Output of a DFT surrogate for materials that may not exist:

ML-r2SCAN+rVV10 with HSE06 band edges predicts that HfTe₃ (001) [P2₁/m] on Sb₂S₃ (100) [Pnma] (remark: this method failed a lab check) has an electron injection barrier of 1.05 eV.

ML-r2SCAN+rVV10 with HSE06 band edges gives Ti₂GaC (0001) [P6₃/mmc] on Ag₂SiO₃ (011) [P2₁2₁2₁] (remark: this method failed a lab check) an electron injection barrier of 0.22 eV.

ML-r2SCAN+rVV10 with HSE06 band edges predicts that TaB₂ (10-12) [P6/mmm] on ZrO₂ (111) [Fm-3m] (remark: this method failed a lab check) has an electron injection barrier of 1.18 eV.

ML-r2SCAN+rVV10 with HSE06 band edges gives P4/mmm FeNi(100) on I41/a SrMoO4(001) (remark: this method failed a lab check) an electron injection barrier of 0.69 eV.

ML-r2SCAN+rVV10 with HSE06 band edges gives Ti₂AlC (0001) [P6₃/mmc] on AgGaS₂ (110) [I-42d], fit 4 (remark: this method failed a lab check) an electron injection barrier of 0.32 eV.

ML-r2SCAN+rVV10 with HSE06 band edges predicts that MoP₂ (111) [Cmc2₁] on Na₂O (111) [Fm-3m], fit 2 (remark: this method failed a lab check) has an electron injection barrier of 2.29 eV.

ML-r2SCAN+rVV10 with HSE06 band edges predicts that ScPt₃ (110) [Pm-3m] on InN (11-20) [P6₃mc] (remark: this method failed a lab check) has an electron injection barrier of -0.66 eV.

ML-r2SCAN+rVV10 with HSE06 band edges predicts that Ta₃Al₂C (100) [P4₁32] on AlP (110) [F-43m] (remark: this method failed a lab check) has an electron injection barrier of 0.71 eV.

ML-r2SCAN+rVV10 with HSE06 band edges gives Zr₅Al₃C (10-10) [P6₃/mcm] on LiO (10-10) [P6₃/mmc] (remark: this method failed a lab check) an electron injection barrier of 1.79 eV.

ML-r2SCAN+rVV10 with HSE06 band edges predicts that Ni₅Ge₃ (100) [C2] on BP (100) [F-43m] (remark: this method failed a lab check) has an electron injection barrier of 1.31 eV.

ML-r2SCAN+rVV10 with HSE06 band edges predicts that Pm-3m LaMg(100) on F-43m InSb(111)A (remark: this method failed a lab check) has an electron injection barrier of -0.18 eV.

ML-r2SCAN+rVV10 with HSE06 band edges gives ScGe₂ (021) [Cmcm] on Si₃N₄ (0001) [P6₃/m] (remark: this method failed a lab check) an electron injection barrier of 4.18 eV.

ML-r2SCAN+rVV10 with HSE06 band edges gives PrH₂ (110) [Fm-3m] on BiTaO₄ (010) [Pnna] (remark: this method failed a lab check; 4f levels left out) an electron injection barrier of 0.73 eV.

ML-r2SCAN+rVV10 with HSE06 band edges predicts that P42/mnm RuO2(110) on P21/c Ag2SiS3(001) (remark: this method failed a lab check) has an electron injection barrier of 1.89 eV.

ML-r2SCAN+rVV10 with HSE06 band edges predicts that LaPd₃ (111) [Pm-3m] on MgSc₂S₄ (110) [Fd-3m] (remark: this method failed a lab check) has an electron injection barrier of 0.30 eV.

ML-r2SCAN+rVV10 with HSE06 band edges gives ScAl₃ (111) [Pm-3m] on Sc₂Te₃ (001) [Fddd] (remark: this method failed a lab check) an electron injection barrier of 0.14 eV.

ML-r2SCAN+rVV10 with HSE06 band edges gives Ta₂C (0001) [P-3m1] on AgCuS (001) [Cmcm] (remark: this method failed a lab check) an electron injection barrier of 0.66 eV.

ML-r2SCAN+rVV10 with HSE06 band edges predicts that TiTe₂ (0001) [P-3m1] on AgGaSe₂ (103) [I-42d] (remark: this method failed a lab check) has an electron injection barrier of 0.57 eV.

ML-r2SCAN+rVV10 with HSE06 band edges predicts that Pd (100) [Fm-3m] on Al₅C₃N (0001) [P6₃/mmc] (remark: this method failed a lab check) has an electron injection barrier of 1.09 eV.

ML-r2SCAN+rVV10 with HSE06 band edges gives V₂AlC (0001) [P6₃/mmc] on RbSmO₂ (0001) [R-3m] (remark: this method failed a lab check; 4f levels left out) an electron injection barrier of 4.20 eV.

ML-r2SCAN+rVV10 with HSE06 band edges predicts that WB₂ (0001) [P6₃/mmc] on RbCl (100) [Fm-3m] (remark: this method failed a lab check) has an electron injection barrier of 1.77 eV.

ML-r2SCAN+rVV10 with HSE06 band edges predicts that NbIr (101) [P4/mmm] on CaTiO₃ (100) [Pnma] (remark: this method failed a lab check) has an electron injection barrier of 0.22 eV.

ML-r2SCAN+rVV10 with HSE06 band edges predicts that Fd-3m ZrMo2(111) on Fm-3m PbTe(100) (remark: this method failed a lab check) has an electron injection barrier of -0.09 eV.

ML-r2SCAN+rVV10 with HSE06 band edges predicts that Ti₂AlN (0001) [P6₃/mmc] on InSe (0001) [P-6m2], fit 2 (remark: this method failed a lab check) has an electron injection barrier of 0.67 eV.